# Estimates from a network trained on simulations for possibly hypothetical materials

RhSc4HoCs6S12 in P3m1, trigonal / ML-DFT-HSE06 (remark: 4f levels left out) / predicted E_gap 2.29 eV